Estimated by a model fitted to DFT

According to surrogate r2SCAN+rVV10, the β-WP2(111)/orthorhombic HfSi(001) interface has a work of separation of 2.6 J m-2.
At the surrogate r2SCAN+rVV10 level, the orthorhombic Ti6Ge5(010)/hexagonal Zr(10-10) interface shows a work of separation of 3.6 J m-2.